* cadmium gallium aluminum sulfide (Cd3GaAlS6) (R3m, No. 160): ML-r2SCAN ε_∞ 5.27